Task: estimate the ML-r²SCAN+rVV10 and r²SCAN result for CdI2 (P-62m, #189).
Answer: infrared intensity IIR of the strongest IR-active phonon 145 km/mol